Machine-learning estimates, not calculations

P21/m NbSe3(10-1) on P4/mmm FePt(101) was studied in ML-r²SCAN+rVV10, where its W_sep equals 1.1 J m⁻².
Within ML-r²SCAN+rVV10, Fm-3m Ca(111) on Cmcm Zr3AlN(001) is found to have a W_sep of 1.7 J m⁻².
orthorhombic GeAsSe(001) grown on ε-ZnO2H2(101) was studied in ML-r²SCAN+rVV10, where its W_sep equals 0.3 J m⁻².
Within ML-r²SCAN+rVV10, tetragonal AgLaOS(001) grown on hexagonal BeO(11-20) is found to have a W_sep of 0.6 J m⁻².
Within ML-r²SCAN+rVV10, orthorhombic NbB(010) grown on orthorhombic ScGe(111) is found to have a W_sep of 3.3 J m⁻².
orthorhombic Zn2SnO4(001) [spinel (100)] grown on cubic NbRuSb(100) was studied in ML-r²SCAN+rVV10, where its W_sep equals 1.9 J m⁻².
monoclinic Co2Al9(001) grown on orthorhombic Cu2GeTe3(010) was studied in ML-r²SCAN+rVV10, where its W_sep equals 1.3 J m⁻².
cubic Laves phase ZrW2(110) grown on perovskite GdGaO3(100) was studied in ML-r²SCAN+rVV10 (remark: this method failed a lab check: work of separation), where its W_sep equals 3 J m⁻².